Surrogate-model predictions

zirconium (0001) grown on strontium indate (100) / ML-predicted r2SCAN+rVV10 (remark: this method failed a lab check: work of separation) / work of separation per unit area: 4.3 J m-2
P63/mmc Zr(10-10) on R-3m Sr2NI(0001) / ML-predicted r2SCAN+rVV10 (remark: this method failed a lab check: work of separation) / work of separation per unit area: 0.7 J m-2
Pm-3n Nb3Sn(110) on I4/mcm W2B(101) / ML-predicted r2SCAN+rVV10 / work of separation per unit area: 6 J m-2
tantalum nitride (10-10) [P-6m2] grown on barium stannate (100) / ML-predicted r2SCAN+rVV10 (remark: this method failed a lab check: work of separation) / work of separation per unit area: 2.2 J m-2
Y5Ge3 (10-10) grown on cesium (110) / ML-predicted r2SCAN+rVV10 / work of separation per unit area: 0.7 J m-2
TiRu (111) grown on molybdenum diselenide (0001) / ML-predicted r2SCAN+rVV10 (remark: this method failed a lab check: work of separation) / work of separation per unit area: 1.5 J m-2
Zr5Te6 (10-10) grown on molybdenum trioxide (100) / ML-predicted r2SCAN+rVV10 (remark: this method failed a lab check: work of separation) / work of separation per unit area: 1.6 J m-2
Ti4O5 (101) grown on yttrium oxyfluoride (01-12) / ML-predicted r2SCAN+rVV10 (remark: this method failed a lab check: work of separation) / work of separation per unit area: 1.9 J m-2
Fd-3m YRh2(111) on Cmc21 Al4CO4(110) / ML-predicted r2SCAN+rVV10 (remark: this method failed a lab check: work of separation) / work of separation per unit area: 2 J m-2
hexagonal cobalt (10-11) grown on SiC2N4 (100) / ML-predicted r2SCAN+rVV10 (remark: this method failed a lab check: work of separation) / work of separation per unit area: 1 J m-2
I4/mmm Ca4As2O(001) on R3m Ga3PO7(11-20) / ML-predicted r2SCAN+rVV10 / work of separation per unit area: 2.6 J m-2
cobalt aluminide (110) grown on ruthenium diantimonide (010) / ML-predicted r2SCAN+rVV10 (remark: this method failed a lab check: work of separation) / work of separation per unit area: 2 J m-2
hafnium monosilicide (001) grown on CaGe2O5 (100) / ML-predicted r2SCAN+rVV10 (remark: this method failed a lab check: work of separation) / work of separation per unit area: 2.3 J m-2
dicobalt silicide (001) grown on Ti2GaN (0001) / ML-predicted r2SCAN+rVV10 / work of separation per unit area: 4.9 J m-2
LiGa (111) grown on hexagonal niobium nitride (10-11) / ML-predicted r2SCAN+rVV10 / work of separation per unit area: 2.5 J m-2
Im-3m Na(100) on Pm-3n Nb3Te(100) / ML-predicted r2SCAN+rVV10 / work of separation per unit area: 1.1 J m-2
terbium (10-11) grown on hexagonal boron nitride (0001) / ML-predicted r2SCAN+rVV10 (remark: this method failed a lab check: work of separation) / work of separation per unit area: 0.6 J m-2
Hf5Al3N (10-10) grown on NbIr3 (110) / ML-predicted r2SCAN+rVV10 / work of separation per unit area: 5.3 J m-2
Pm-3m LiTl(100) on R-3m RbLaO2(0001) / ML-predicted r2SCAN+rVV10 (remark: this method failed a lab check: work of separation) / work of separation per unit area: 0.3 J m-2
calcium tungstate (101) grown on monoclinic bismuth vanadate (11-1) / ML-predicted r2SCAN+rVV10 / work of separation per unit area: 1.5 J m-2
Pnma SrRuO3(100) on Pm-3m ScPd3(110) / ML-predicted r2SCAN+rVV10 / work of separation per unit area: 2.9 J m-2
VRh3 (100) grown on silicon (100) / ML-predicted r2SCAN+rVV10 (remark: this method failed a lab check: work of separation) / work of separation per unit area: 5.4 J m-2
nickel monoboride (111) grown on Ba3P14 (010) / ML-predicted r2SCAN+rVV10 (remark: this method failed a lab check: work of separation) / work of separation per unit area: 0.9 J m-2
P-6m2 WN(10-12) on I4/mmm In(101) / ML-predicted r2SCAN+rVV10 / work of separation per unit area: 2.8 J m-2